At the ML-r2SCAN meta-GGA level, trigonal GaBa2Sn6 (P-3m1) shows a ρ(300 K) of 50 μΩ·cm.
At the ML-r2SCAN meta-GGA level, a (103)-oriented tetragonal Sc6Co9Ag6SnB5 surface (I4/mmm) shows a DFT-r2SCAN adsorption energy of atomic oxygen of -2.44 eV.
According to ML-r2SCAN meta-GGA, orthorhombic LiYMgN2 (Cmce) has a static dielectric constant of 21.0.
According to ML-HSE06 hybrid DFT, monoclinic GeSi4H2Cl (P2_1/c) has a predicted E_gap of 1.97 eV.
According to ML-HSE06 + SOC, the junction between Ga0.25In0.75As and In0.25Al0.75As0.1875Sb0.8125, coherently strained to (001)-oriented InAs (remark: this method failed a lab check) has a valence band discontinuity ΔE_v (positive if higher in In0.75Ga0.25As) of -0.20 eV.
At the ML-r2SCAN meta-GGA level, the (40-1) surface of Sc2Hf3N6 (C2/m) (from the bulk band edges) shows an ionization potential (IP) of 4.36 eV.
At the ML-r2SCAN meta-GGA level, NaBaO(OH) (P21) shows a hole effective mass m_p* of 4.4 m_e.
At the ML-r2SCAN meta-GGA level, rhombohedral Nb2ZnPd2Se2 (R-3m) shows a Drude plasma energy ħΩ_p of 2.83 eV.
At the ML-HSE06 hybrid DFT level, tetragonal BaLa2Nd2O7 (P4_2/mnm) (remark: 4f levels left out) shows a predicted E_gap of 5.10 eV.
According to ML-DD-RSH-CAM, vanadium replacing Nb in cubic Ag3NbS4 (P-43m) (remark: further charges may be stable) has a (0/−) defect level above the top of the valence band of 1.82 eV.
According to ML-r2SCAN with HSE06 band edges, Zn_i in hexagonal ZnSe (P6_3mc) (remark: further charges may be stable) has a (+/0) defect level above the top of the valence band of 1.87 eV.
According to ML-r2SCAN meta-GGA, tetragonal BaAl3O (P4/mmm) has a ΔE_f of -1.12 eV/atom.
According to ML-RPBE, a (20-1)-oriented monoclinic SrCdW2O8 surface (Cm) has a CO adsorption energy (RPBE) of -0.34 eV.
According to ML-r2SCAN+U, triclinic K2Cu3(SeO3)4 (P-1) has a predicted E_gap of 2.04 eV.
At the ML-r2SCAN meta-GGA level, a (102)-oriented tetragonal Al3GaSb4 surface (I-42m) shows a NH3 adsorption energy (r2SCAN) of -1.32 eV.
According to ML-DFT (PBEsol), a (110)-oriented cubic MgCu3Ru4O12 surface (Im-3) has a surface energy γ of 1.44 J m⁻².